Surrogate-model predictions

{"compound": "Pd₃Te₂ (010) [Cmcm] on Ca (100) [Fm3̄m]", "method": "surrogate r²SCAN+rVV10", "work of separation [J/m²]": 2.73}
{"compound": "Fm-3m Al(110) on Im-3 IrAs3(110)", "method": "surrogate r²SCAN+rVV10", "remark": "this method failed a lab check: work of separation", "work of separation [J/m²]": 2.35}
{"compound": "YP (100) [Fm3̄m] on TmNiSb (110) [F4̄3m]", "method": "surrogate r²SCAN+rVV10", "remark": "this method failed a lab check: work of separation", "work of separation [J/m²]": 1.43}
{"compound": "C (0001) [P6₃/mmc] on PrOI (001) [P4/nmm]", "method": "surrogate r²SCAN+rVV10", "remark": "this method failed a lab check: work of separation", "work of separation [J/m²]": 0.25}
{"compound": "Bi₂MgO₆ (110) [P4₂/mnm] on Sr₂Nb₂O₇ (010) [Cmc2₁]", "method": "surrogate r²SCAN+rVV10", "work of separation [J/m²]": 0.77}